# ML estimates for materials that may not exist

With ML-r²SCAN, we obtain for the crystalline SrHf/a-HfSiO4 interface (remark: a learned potential made the glass; this method failed a lab check) an effective work function of 3.6 eV. Calculations on chalcopyrite CaGeN2(110) deposited on rhombohedral RbDyO2(10-14) with ML-r2SCAN+rVV10 with HSE06 band edges (remark: 4f levels left out) yield a valence offset (film less substrate) of 1.5 eV. With ML-r2SCAN+rVV10, we obtain for UCl3·6H2O [P2/c, #13] a hole mass of 41 m_e. With ML-r²SCAN, we obtain for Sc3AuSb2 [P-3m1] a bulk modulus of 81 GPa. With ML-HSE06 on a learned potential's paths, we obtain for migration of the O vacancy in W3Gd2O12 [P213, #198] (ion charge: -2, path: the easiest) a migration barrier of 0.6 eV. Calculations on double-layer NbRuTe4 with ML-r2SCAN+rVV10 (remark: this method failed a lab check) yield a work of separation of 0.37 J/m². With ML-r2SCAN+rVV10, without spin-orbit coupling, over all directions, we obtain for CrBeY3S7 [P63, #173] a mean electron effective mass of 3 m_e. With ML-r²SCAN, we obtain for the (001) surface of Cu7Pt12Ag12Ir [P4/mmm, #123] an adsorption energy of NH3 by r2SCAN of -0.7 eV. Calculations on Au14HfSr7S16 [P1, #1] with ML-r²SCAN yield an electronic permittivity of 6.2. With ML-HSE, we obtain for SrB2O4 [Pbcn] (remark: without LO-TO splitting) a highest zone-center phonon frequency of 1595 cm-1. Calculations on ScZn2CuSe4 [I-42m, #121] with ML-r²SCAN (remark: without LO-TO splitting) yield a highest zone-center phonon frequency of 271 cm-1. With ML-HSE06 with spin–orbit coupling, we obtain for GaAs0.6875Sb0.3125/AlAs0.6875Sb0.3125 on Ga0.375Al0.625As(001) (remark: this method failed a lab check) a hole barrier from the first layer into the second of 0.5 eV. With ML-r2SCAN+U, we obtain for Co3Ba8Si3Sb6O32 [P-1, #2] a mean linear thermal expansion at 300 K of 9 ppm/K. With ML-r²SCAN, we obtain for Zr-doped Ta at 400 K a free energy of segregation to grain boundaries of -0.6 eV. Calculations on Cu(100)/1L SnSe with ML-r2SCAN+rVV10 yield a unrelaxed work of separation of 1.2 J/m². Calculations on the point defect H_{Se} in MnGe2Se4 [Ama2, #40] with ML-r2SCAN+rVV10 with HSE06 band edges (remark: further charges may be stable) yield a transition level above valence band (0/-1) of 0.8 eV. With ML-r2SCAN+rVV10, we obtain for the (11-20) surface of GaAgTe2 [R3m, #160] a surface energy of 0.3 J/m2. Calculations on GaCdV3CsCl12 [P63/m, #176] with ML-HSE yield an estimated band gap of 2.5 eV. Calculations on amorphous silicon aluminum oxynitride (Si0.54Al0.46O0.941N0.553) with ML-r2SCAN+rVV10 (remark: a learned potential made the glass) yield a formation energy of -2.3 eV/atom. Calculations on the (102) surface of NbKI3Br2Cl [P1, #1] with ML-r2SCAN+rVV10 yield a surface energy of 0.2 J/m2. With ML-r2SCAN+rVV10 with HSE06 band edges, we obtain for the body-centered cubic Mo(111)/orthorhombic Rb2ZnCl4(001) contact (remark: this method failed a lab check) an electron barrier of 1.2 eV. With ML-r²SCAN, we obtain for the crystalline HfTaC2/a-HfO2 interface (remark: a learned potential made the glass) a unrelaxed work of separation of 2.0 J/m². With ML-r²SCAN, we obtain for the (231) surface of WZnCa2O6 [I4/m, #87] an ionization energy of 6.2 eV. Calculations on the (011) surface of Zn11BeSnGe11P24 [P1] with ML-r²SCAN yield a surface energy of 0.9 J/m2.